## Er3 Li1 Te2 (10-1) (#12)
ML-r2SCAN+rVV10 results
work function: 3.18 eV

## Ag6 Au9 Ga5 (123) (#71)
ML-r²SCAN results
work function: 4.65 eV

## Al1 Pd1 Ru1 Ti1 (110) (#107)
ML-LDA results
work function: 4.82 eV

## Al2 B2 V3 (20-1) (#10)
ML-r²SCAN results
work function: 4.57 eV

## Au2 Ta1 (0001) (#194)
ML-r²SCAN results
work function: 4.52 eV

## Ge1 Zn3 (010) (#63)
ML-LDA results
work function: 4.61 eV

## ScAl2Ge (I4/mmm), (001) surface
ML-PBEsol results
work function: 4.18 eV

## Co1 N1 Ni1 (112) (#123)
ML-r²SCAN results
work function: 4.91 eV

## In1 Pt1 Zr6 (111) (#200)
ML-r²SCAN results
work function: 3.44 eV

## Nb1 O1 Se1 (010) (#58)
ML-r2SCAN+rVV10 results
work function: 5.73 eV

## LaIr3Al5 (Pnma), (101) surface
ML-r²SCAN results
work function: 3.50 eV

## Pd5InGe (P4/mmm), (201) surface
ML-LDA results
work function: 4.98 eV

## Ca2 N1 Sn1 (021) (#63)
ML-r²SCAN results
work function: 3.09 eV

## Al1 Ga2 (101) (#139)
ML-r²SCAN results
work function: 4.22 eV

## Ce3 N4 Zr1 (201) (#65)
ML-r²SCAN results
work function: 1.78 eV

## Pd2 Rh5 (001) (#139)
ML-r²SCAN results
work function: 4.97 eV